AcO3Y (Pm-3m) by ML-HSE06 with spin-orbit coupling where it matters, over all directions -> m$_e$* 0.4 m₀
FrAgPuS3 (Cmcm) by ML-HSE06 hybrid DFT -> estimated E$_g$ 1.3 eV